ML estimates for materials that may not exist.

ML-r2SCAN with HSE06 band edges gives a film of Hf₅Ge₃ on 4H-SiC(0001̄) (remark: this method failed a lab check) an electron injection barrier of 1.2 eV.
ML-r2SCAN with HSE06 band edges gives a film of PtBi₂ on Si(110) (remark: this method failed a lab check) an electron injection barrier of 0.7 eV.